{"compound": "lanthanum cadmium silicide La2CdSi2", "space_group": "P4/mbm", "method": "ML-r2SCAN", "plasma energy ħω_p [eV]": 2.59}
{"compound": "BaTi3Fe4", "space_group": "P4/mmm", "method": "ML-r2SCAN", "plasma energy ħω_p [eV]": 3.22}
{"compound": "Ta6Rh5Pt", "space_group": "Immm", "method": "ML-r2SCAN", "plasma energy ħω_p [eV]": 6.62}
{"compound": "plutonium silicide Pu2Si3", "space_group": "Cmcm", "method": "ML-r2SCAN", "plasma energy ħω_p [eV]": 1.62}
{"compound": "calcium iridium gallium silicide CaIr2GaSi", "space_group": "P4/nmm", "method": "ML-r2SCAN", "plasma energy ħω_p [eV]": 4.20}
{"compound": "intermetallic BaZn2Al2", "space_group": "I4/mmm", "method": "ML-r2SCAN", "plasma energy ħω_p [eV]": 5.35}
{"compound": "intermetallic Y4Co4IrRu", "space_group": "I4mm", "method": "ML-r2SCAN", "plasma energy ħω_p [eV]": 2.21}
{"compound": "Ag10V6Ca3Sb2As6", "space_group": "Cmcm", "method": "ML-r2SCAN", "plasma energy ħω_p [eV]": 1.71}
{"compound": "intermetallic HfTi4Rh", "space_group": "C2/m", "method": "ML-r2SCAN", "plasma energy ħω_p [eV]": 3.08}
{"compound": "intermetallic Ti2NbMo5", "space_group": "P-31m", "method": "ML-r2SCAN", "plasma energy ħω_p [eV]": 5.99}
{"compound": "intermetallic PtPdZn4", "space_group": "P4/mmm", "method": "ML-r2SCAN", "plasma energy ħω_p [eV]": 7.62}
{"compound": "rhodium germanide RhGe3", "space_group": "Im-3", "method": "ML-r2SCAN", "plasma energy ħω_p [eV]": 3.51}
{"compound": "lanthanum palladium indium arsenide La3Pd4In2As2", "space_group": "P-3m1", "method": "ML-r²SCAN+rVV10", "plasma energy ħω_p [eV]": 3.17}
{"compound": "LaYIn2SiIr2Pd", "space_group": "F-43m", "method": "ML-r2SCAN", "plasma energy ħω_p [eV]": 3.92}
{"compound": "nickel aluminum selenide NiAl2Se", "space_group": "R-3m", "method": "ML-r2SCAN", "plasma energy ħω_p [eV]": 3.48}
{"compound": "In3Lu18YbSeS15", "space_group": "Pm", "method": "ML-r²SCAN+rVV10", "plasma energy ħω_p [eV]": 2.55}